We used a machine-learned model to estimate what the named method would give for every value below; these are not calculations or measurements. Some random noise has been added.

As for In(101) bonded to V-terminated VB₂(0001) (aluminium diboride structure) with hydrogen at 8.6 atoms per nm² in between (remark: not checked against measurements), the work of adhesion (energy per area to part the interface into relaxed surfaces, leaving the impurity where the energy is lower) with surrogate r²SCAN comes out at about 1.4 J/m2.
Modelling the Pd(001)/RuO₂(100) (rutile structure) junction incorporating 1.1e15 atoms/cm² of oxygen (remark: this method has passed no lab check, and failed one on pairs that react) with surrogate r2SCAN+rVV10, one finds that the relaxed separation work (lower of the values for leaving the impurity on the film or on the substrate) is 1.7 J/m2.
Our surrogate HSE06 estimate of the binding energy of the complex (neutral defects, positive if bound) for a nearest-neighbor Bi_O–Ru_i pair in tetragonal TiSrO3 (I4/mcm) is 2.9 eV.
Entry for the Pt(001)/RuO₂(110) (rutile structure) boundary decorated with hydrogen at 3.1 atoms per nm² (remark: not checked against measurements): surrogate r²SCAN relaxed film-substrate work of separation = 1.3 J/m2.
In this work, the binding energy Eb (positive if bound) for neutral defects for a pair made of O-site Bi and the Hf interstitial (Bi_O–Hf_i) in alpha-quartz SiO2 (P3221) at the surrogate HSE06 level is about 4.7 eV.
For vanadium at an interstitial site bound to a vacant site bordered by four Sb in substitutional positions in diamond cubic elemental silicon, the incremental binding energy (separate cluster and interstitial minus the combined complex, all neutral) expected from surrogate HSE06 is 1.38 eV.
Here the bulk-to-interface segregation energy for a single germanium atom replacing Si at the interface of Si(110) with an overlayer of Nb₃Pt (remark: an idealized interface) is given by surrogate r²SCAN as -0.2 eV.
Within the surrogate r²SCAN approximation, the minimum segregation energy (interface minus semiconductor interior, at the most favourable site) for interstitial tantalum at the interface of ZrSi₂ on SiGe(110) (remark: an idealized interface) takes the value -2.1 eV.
This section concerns the Br(Si)-Zn(i) complex in zincblende Si0.5Ge0.5 (#216, ordered alloy), whose binding energy (positive if they attract) (between neutral defects) in surrogate HSE06 is 2.5 eV.
The entry for Au(111) on B-terminated TiB₂(0001) (aluminium diboride structure) with 3.6 atoms of nitrogen per square nanometre trapped beneath the film (remark: not checked against measurements) records the surrogate r²SCAN relaxed separation work as about 0.5 J/m2.
Using surrogate r²SCAN, we find that the interface segregation energy (referenced to the dopant inside the semiconductor, negative if the best interface site attracts it) for an extra sulfur atom between lattice sites at the plane of contact between Nb₃Ga and Si(111) (remark: an idealized interface) is -2.33 eV.
Result for the Sc-Ta pair (Sc(i)–Ta(i)) in zincblende Si0.5Ge0.5 (#216, ordered arrangement of the alloy atoms), surrogate HSE06 level, binding energy Eb (neutral defects, isolated defects minus complex): about 1.5 eV.
Applied to Al on Si's site next to Cu on Si's site in diamond cubic Si (Fd-3m), surrogate HSE06 gives the binding energy (positive if they attract) (between neutral defects) as 0.59 eV.
If you need the dopant segregation energy (positive if the dopant prefers the semiconductor interior to every interface site) for substitutional magnesium on the Si site in the interfacial region of NiSi₂/SiGe(110) (remark: an idealized interface), surrogate r²SCAN gives -2.6 eV.
For the relaxed film-substrate work of separation of the Al₃Sc(111)-on-WSi₂(001) (molybdenum disilicide structure) interface carrying fluorine at a dose of 4.9e14 cm^-2 (remark: this method has passed no lab check, and failed one on pairs that react), surrogate r2SCAN+rVV10 yields about 0.9 J/m2.
The complex binding energy (neutral defects, positive if bound) for Pt at the Si position complexed with a vacant Si site in hafnon (HfSiO4), according to surrogate HSE06, is 3.4 eV.
Based on surrogate HSE06, the binding energy (positive means attraction) for neutral pair from neutral constituents for the Se_O–Va_Ti complex in tetragonal SrTiO3 (No. 140) is estimated at 4.0 eV.
The relaxed adhesion energy (work per area to split the interface, minimized over which surface keeps the impurity) for the interface between Ta(110) and LiYF₄(101) (scheelite structure) containing 1.3e15 atoms/cm² of hydrogen (remark: this method failed a lab check: a work of adhesion's change between two substrates), according to surrogate r2SCAN+rVV10, is about 0.5 J/m2.
